Estimates, from a fitted model

Columns: ML-estimated work function [eV]; ML-estimated linear coefficient of thermal expansion [×10⁻⁶ K⁻¹]; ML-estimated atomic volume [Å³]; ML-estimated thermal conductivity k [W/(m K)]
ICON, 5.05 30.6 21.1 2.20
Dy3Mn, 3.19 12.3 26.7 1.55
La$_{0.82}$Sr$_{0.18}$B$_{6}$, 2.52 5.9 10.34 69
Ga$_{1.96}$O$_{3}$Si$_{0.04}$, 3.89 6.1 10.51 9.4
cubic La$_{0.1}$Sr$_{0.9}$B$_{6}$ (Pm$\bar{3}$m), 2.91 5.3 10.64 19.2
Co$_{3}$Ge, 4.81 13.4 11.36 25.4
Cs$_{2}$CoO$_{2}$, 2.56 22.2 24.6 1.10
La$_{0.3}$Sr$_{0.7}$B$_{6}$, 2.53 5.6 10.36 24.3